Surrogate-model predictions

## hafnium (10-11)/platinum disulfide (0001) stack
ML-predicted r2SCAN+rVV10 results
remark: this method failed a lab check: work of separation
separation work: 3.31 J m-2

## tin dioxide (110)/ruthenium diantimonide (101) stack
ML-predicted r2SCAN+rVV10 results
separation work: 1.64 J m-2

## Ti3Ge (110)/Nb3Au (110) stack
ML-predicted r2SCAN+rVV10 results
separation work: 3.92 J m-2

## Fm-3m LaBi(100) on I-42m Zr3GeO8(101)
ML-predicted r2SCAN+rVV10 results
remark: this method failed a lab check: work of separation
separation work: 1.76 J m-2

## scandium trialuminide (110)/zirconium monogermanide (001) stack
ML-predicted r2SCAN+rVV10 results
separation work: 2.13 J m-2

## Hf3Si2 (100)/lithium (100) stack
ML-predicted r2SCAN+rVV10 results
separation work: 2.13 J m-2

## palladium monosilicide (111)/hexagonal molybdenum ditelluride (0001) stack
ML-predicted r2SCAN+rVV10 results
remark: this method failed a lab check: work of separation
separation work: 0.86 J m-2

## thorium monoselenide (100)/molybdenum diselenide (0001) stack
ML-predicted r2SCAN+rVV10 results
remark: this method failed a lab check: work of separation
separation work: 0.51 J m-2